Predictions of a model fitted to DFT.

Crystal & Symmetry & Theory & Bulk elastic modulus [GPa] \\
\hline
PtAlSn2 & P-3m1 & ML-DFT (r2SCAN) & 96 \\
InGaCuSn$_2$Pt$_2$ & P$\bar{4}$2m & ML-r2SCAN+rVV10 & 119 \\